C (P6_3/mmc, No. 194), dilute Te solute by ML-r2SCAN+rVV10 => heat of solution from its element 7.35 eV
Bi (R-3m), dilute Zn solute by ML-r2SCAN+rVV10 => heat of solution from its element 0.89 eV
Si (Im-3m), dilute W solute by ML-DFT (r2SCAN) => heat of solution from its element 1.64 eV
Ir (Fm-3m, No. 225), dilute Si solute by ML-DFT (r2SCAN) => heat of solution from its element -0.43 eV
Ru (P6_3/mmc, No. 194), dilute Ba solute by ML-DFT (r2SCAN) => heat of solution from its element 6.11 eV
Cu (P6_3/mmc, No. 194), dilute Au solute by ML-DFT (r2SCAN) => heat of solution from its element 0.08 eV
Ti (P6_3/mmc, No. 194), dilute Zn solute by ML-DFT (r2SCAN) => heat of solution from its element -0.25 eV